Properties predicted by machine learning for possibly hypothetical materials (not simulated directly):

When AmV₂Se₄O₁₄ (space group P1̄, #2) is calculated with ML-r2SCAN+U, the predicted electronic band gap is 0.16 eV.